About these data: all values are estimated by a machine-learned model of the named method and are neither calculated nor measured. Some random noise has been added.

Density functional theory with ML-estimated HSE06 puts the defect binding energy (pair and separate parts all uncharged, positive means bound) for the nearest-neighbour pair of an extra N atom between lattice sites and a single H interstitial in zinc-blende AlAs at about 3.2 eV.
For the interfacial work of separation of NiAl(110) deposited over an amount of B equivalent to 0.19 ML on ThO2(111) (fluorite structure) (remark: not checked against measurements), ML-estimated r2SCAN yields 1.16 J/m2.
[ML-estimated HSE06] The pairing energy (isolated neutral defects minus neutral pair, positive if bound) for an extra N atom between lattice sites directly beside Cd on a host lattice site in germanium is 1.2 eV.
Estimated binding energy (separated minus paired, all defects neutral) for a complex of an added C atom on top of the layer and an added Al atom on top of the layer at nearest-neighbour separation in monolayer WSe2 (ML-estimated HSE06): 3.79 eV.
[ML-estimated HSE06] The cumulative binding energy for a vacancy decorated with one Si and two N on adjacent substitutional sites in germanium (remark: all defects neutral) is 3.0 eV.
[ML-estimated HSE06] The binding energy (separated minus paired, all defects neutral) for the nearest-neighbour configuration of substitutional Sc on the La site and F at a site normally held by O in LaAlO3 is 1.20 eV.
For the neutral-pair binding energy of 4H-SiC in which a vacancy on the Si sublattice has captured a single Pd interstitial, ML-estimated HSE06 yields 9.09 eV.
The ML-estimated HSE06 data give the pairing energy (isolated neutral defects minus neutral pair, positive if bound) for one Pt atom in an interstitial position next to Au on the Ge sublattice in SiGe, ordered as zinc blende (the real alloy is random) as 1.4 eV.
The ML-estimated HSE06 functional places the binding energy (energy released when two neutral defects form a neutral pair) for a pair of adjacent defects in θ-Al2O3 comprising P at a site normally held by O and the N_i defect at 3.0 eV.
Going by ML-estimated HSE06, the interstitial trapping energy for interstitial Au bound to a cluster of three B substituted next to a vacancy in Ge (remark: all defects neutral) should be 4.77 eV.
We consider one Co atom in place of a host Si atom as a nearest neighbour of an extra Nb atom between lattice sites in silicon, for which the ML-estimated HSE06 binding energy (energy released when two neutral defects form a neutral pair) is 2.34 eV.
The ML-estimated r2SCAN number for the dopant segregation energy of substitutional Zn placed at the AuCu (relaxed from COD 9004223)-on-Ge(110) interface (remark: an idealized interface) is -0.99 eV.
Going by ML-estimated HSE06, the pairwise binding energy for B occupying one Ge site next to a single vanadium atom replacing Ge in SiGe, ordered as zinc blende (the real alloy is random) (remark: all defects neutral) should be 0.89 eV.
Based on ML-estimated r2SCAN+rVV10, the relaxed adhesion energy (work per area to split the interface, minimized over which surface keeps the impurity) for Cu(111) on bixbyite-type Y2O3(110) with 1/2 ML of C between them (remark: this method failed a lab check: a work of adhesion's change between two substrates) is estimated at about 1.2 J/m2.
For a system consisting of an overlayer of Nb(110) on Ru-ended RuSi(111) (caesium chloride structure) with S at a dose of 4.3e14 cm^-2 at the buried interface (remark: not checked against measurements), the ML-estimated r2SCAN relaxed separation work is 2.2 J/m2.
For the relaxed separation work for Ag(111) on anti-rutile-type Ti2N(101) with S at an areal density of 7.0 nm^-2 trapped beneath the film (remark: not checked against measurements), the ML-estimated r2SCAN value is about 0.8 J/m².
At the ML-estimated HSE06 level, the association energy (energy released on pairing, with all species neutral) for a single Zr interstitial in the first coordination shell of one Ag atom in an interstitial position in SiGe is 1.06 eV.
The segregation energy (dopant energy at the best interface site minus that inside the semiconductor) that ML-estimated r2SCAN assigns to an interstitial H atom at the buried interface of amorphous Ca0.8Ge0.2O1.2-covered SiGe(001) (remark: an idealized interface; a learned potential made the glass) is about -0.9 eV.
